{"formula": "P4₁2₁2 SiO₂(001) grown on P3̄m1 SrZn₂P₂(0001)", "xc": "ML-r2SCAN+rVV10", "remark": "this method failed a lab check", "work of interfacial separation [J/m2]": 1.35}
{"formula": "glassy phosphorus aluminum oxynitride (Al/(P+Al) = 0.23, N/(N+O) = 0.65)", "xc": "ML-r2SCAN+rVV10", "remark": "a learned potential made the glass", "formation energy [eV atom⁻¹]": -1.45}